{"compound": "La6Zr4ZnGa2Pd25", "space_group": "P4/mmm", "method": "ML-r²SCAN", "elastic stiffness constant C13 [GPa]": 101}
{"compound": "Nb2Sc9Cu intermetallic", "space_group": "#123", "method": "ML-r²SCAN", "minimum plasma energy ħω_p [eV]": 1.51}
{"compound": "calcium tin germanide Ca2Sn2Ge3", "space_group": "#12", "method": "ML-r²SCAN", "maximum plasma frequency [eV]": 3.99}
{"compound": "lithium tantalum bismuth selenide Li6TaBiSe8", "space_group": "#112", "method": "ML-r²SCAN", "elastic stiffness constant C11 [GPa]": 36}